All results below come from a machine-learned surrogate that estimates what the named method would give; none is a calculation or measurement. Some random noise has been added.

For a single H interstitial at the junction of YGa2 and Si(001) (remark: an idealized interface), the solute segregation energy (energy with the dopant at its preferred interface site less that with it in the semiconductor) expected from ML-predicted r2SCAN is -1.18 eV.
Our ML-predicted HSE06 estimate of the neutral-state binding energy for one C atom in an interstitial position and a single O atom replacing Te on neighbouring sites in ZnTe is 2.7 eV.
This section concerns germanium containing an interstitial Ti atom attached to a single BiV defect, whose interstitial trapping energy (energy before capture minus energy after, neutral charge states throughout) in ML-predicted HSE06 is 2.5 eV.
The ML-predicted r2SCAN result for the relaxed separation work of Cr(110) deposited over a sheet density of 1.1e15 F atoms per cm² on anti-CdI2-type Ta2C(0001) (remark: not checked against measurements) is 1.1 J/m2.
With ML-predicted r2SCAN, the segregation energy per dopant atom for the W_i defect at an interface site in the Re (hcp)/Si(110) stack (remark: an idealized interface) is -2.6 eV.
The ML-predicted HSE06 functional places the pair stabilization energy (energy saved by combining two neutral defects into a neutral complex) for a pair of adjacent defects in GeO2 (P42/mnm) comprising the W_i defect and substitutional Na on the Ge site at about 9.2 eV.
Evaluating the interface segregation energy (referenced to the dopant inside the semiconductor, negative if the best interface site attracts it) for a single Al interstitial at the interface that Ge(111) forms with Zr2Rh (remark: an idealized interface) with ML-predicted r2SCAN gives -2.8 eV.
For one Ta atom in place of a host Zn atom adjacent to Li at a site normally held by Zn in zinc-blende ZnSe, the binding energy (neutral pair relative to its separate neutral parts, positive if bound) at the ML-predicted HSE06 level of theory is 2.9 eV.
What does ML-predicted HSE06 give for the defect-pair binding energy (all species neutral, positive for attraction) of Bi occupying one Zn site directly beside one N atom in place of a host O atom in wurtzite ZnO? 2.2 eV.
The ML-predicted HSE06 result for the association energy (energy released on pairing, with all species neutral) of a pair of adjacent defects in zinc-blende GaAs comprising a single Cl interstitial and the Sc-on-Ga substitution is 1.2 eV.
In the case of the W(110)/LaOBr(001) (matlockite structure) stack with 0.75 ML of Cl between the layers (remark: not checked against measurements), the relaxed work of separation (cost per unit area of detaching the film, with the impurity on the more favourable face) from ML-predicted r2SCAN is 0.01 J/m2.
Question: For the Zr interstitial next to one Be atom in place of a host Si atom in silicon, what is the pair dissociation energy (energy needed to split the neutral pair into isolated neutral defects) in ML-predicted HSE06? Answer: about 2.4 eV.
Note that the ML-predicted r2SCAN+rVV10 relaxed separation energy per unit area for an interface holding Mg at a coverage of 0.86 ML between Tl(0001) and β-gallia-type Ga2O3(100) (remark: this method failed a lab check: a work of adhesion's change between two substrates) is 1.12 J/m².
Applied to Cr on the In sublattice as a nearest neighbour of Bi occupying one Ga site in crystalline InGaZnO4, with Ga and Zn ordered in rows, ML-predicted HSE06 gives the association energy (energy released on pairing, with all species neutral) as 0.6 eV.
Within the ML-predicted HSE06 approximation, the pairing energy (isolated neutral defects minus neutral pair, positive if bound) for the F interstitial directly beside H at a site normally held by P in zinc-blende GaP takes the value 3.10 eV.
ML-predicted r2SCAN puts the energy of segregation (dopant at the optimal interface site minus dopant in the semiconductor) for N on the Si sublattice at the boundary between Si(001) and a film of Pd2As (remark: an idealized interface) at -2.4 eV.
